Estimated by a model fitted to DFT

Q: What does estimated HSE06 give for H at an interstitial site in the first coordination shell of the F-on-O substitution in cuprite Cu2O (remark: shallow levels aren't counted)?
A: The transition level above valence band (+1/0) is 0.17 eV.

Task: estimate the estimated HSE06 result for a nearest-neighbor pair of a Li_i interstitial and a Ti_Zr substitution in monoclinic ZrO2 (P21/c) (remark: shallow levels aren't counted).
Answer: position of the 0/-1 level above the VBM 4.93 eV

Q: What does ML-predicted HSE06 give for Nb on La's site next to interstitial Mn in hexagonal La2O3 (remark: shallow levels aren't counted)?
A: The E(-2/-3) − E_VBM is 5.14 eV.

Q: What does ML-estimated HSE06 give for a Cl atom at an interstitial site beside Ni on the C site in diamond (remark: shallow levels aren't counted)?
A: The E(0/-1) − E_VBM is 3.14 eV.

Task: estimate the estimated HSE06 result for Na on Ti's site next to Na on Ti's site in anatase TiO2 (remark: shallow levels aren't counted).
Answer: E(-2/-4) − E_VBM 1.74 eV

Q: What does ML-HSE06 give for a nearest-neighbor pair of Se in place of one O atom and Ca substituting for Zn in InGaZnO4 (P2/m) (an ordered alloy) (remark: shallow levels aren't counted)?
A: The position of the +2/+1 level above the VBM is 0.93 eV.

Q: What does surrogate HSE06 give for a N atom at an interstitial site beside the Sb vacancy in zinc-blende GaSb (remark: shallow levels aren't counted)?
A: The 0/-2 ionization level above the VBM is 0.68 eV.

Task: estimate the ML-predicted HSE06 result for a single Na interstitial directly beside F on the Se sublattice in bulk 2H-WSe2 (remark: shallow levels aren't counted).
Answer: +2/+1 level relative to the VBM 0.42 eV

Q: What does estimated HSE06 give for N on O's site next to Sn on Ga's site in monoclinic Ga2O3 (remark: shallow levels aren't counted)?
A: The location of ε(+1/0) above the valence band edge is 1.69 eV.

Task: estimate the surrogate HSE06 result for a complex of Ti substituting for B and one Cl atom in an interstitial position at nearest-neighbour separation in cubic BAs (F-43m) (remark: shallow levels aren't counted).
Answer: transition level above valence band (+1/0) 0.51 eV

Q: What does ML-estimated HSE06 give for the Cu_Hf-Ta_Hf complex in HfZrO4 (Pc) (an ordered alloy) (remark: shallow levels aren't counted)?
A: The transition level for -1/-2 relative to the VBM is 2.71 eV.

Q: What does surrogate HSE06 give for the Al_Si-Zr_Si complex in Si2N2O (Cmc21) (remark: shallow levels aren't counted)?
A: The transition level above valence band (-2/-3) is 6.4 eV.